Estimated by a model fitted to DFT

At the ML-estimated HSE06 level, Ca on Ga's site next to Nb on Ga's site in wurtzite GaN (remark: shallow levels aren't counted) shows an energy of the +1/0 transition above the valence band top of 2.61 eV.
According to surrogate HSE06, Mo on Ca's site next to interstitial Li in cubic CaF2 (remark: shallow levels aren't counted) has a ε(+3/+2) referenced to the valence band edge of 3.87 eV.
According to ML-HSE06, an Y_Hf substitution beside O at a Hf site in monoclinic HfO2 (remark: shallow levels aren't counted) has a position of the -3/-4 level above the VBM of 4.53 eV.
According to estimated HSE06, the 1NN complex of one Y atom in place of a host Si atom with B substituting for Si in alpha-quartz SiO2 (P3221) (remark: shallow levels aren't counted) has a transition level above valence band (+1/0) of 1.06 eV.